lanthanum zinc tin oxide La2ZnSnO6 [#148] | ML-HSE06 | estimated band-gap energy: 4.90 eV
Cu2AlO2N [Cmc21], N on O's site | ML-r2SCAN with HSE06 band edges (remark: further charges may be stable) | (+/0) defect level above the top of the valence band: 0.25 eV
C6H5Ag2BrO5S [#14] | ML-r2SCAN+rVV10 | CBM effective mass: 3.6 m_e
C12H11ClO4S [#142] | ML-r2SCAN+rVV10 | hole effective mass mh*: 9.2 m_e
orthorhombic BiVO4(001) contacted by fluorite-type NiSi2(111) | ML-r2SCAN+rVV10 with HSE06 band edges (remark: this method failed a lab check) | Schottky barrier height for electrons: 0.33 eV
HPO3 [P21/c], (100) surface | ML-r2SCAN+rVV10 | IP: 8.89 eV
CH10F3MnNS2 [#14] | ML-r2SCAN+U+rVV10 | CBM effective mass: 2.26 m_e
hafnium zirconium tin carbide HfZrSnC [#186], (21-30) surface plane | ML-RPBE | RPBE adsorption energy of H: -0.39 eV
nickel gallium telluride Ni5GaTe2 [#139], (001) surface plane | an ML model of the study of adsorption in HSE06 (starting from r2SCAN's structures) | OH adsorption energy (HSE06): 1.70 eV
tantalum-germanium-selenium glass (58 at.% Ta, 26 at.% Ge and 16 at.% Se) | ML-r2SCAN+rVV10 (remark: a learned potential made the glass) | formation energy relative to the pure elements: -0.24 eV/atom
aluminum selenide(21-31) slab [#148] | ML-r²SCAN | IP: 6.12 eV
B14MoS24 [#43] | ML-r²SCAN | ε(0): 6.14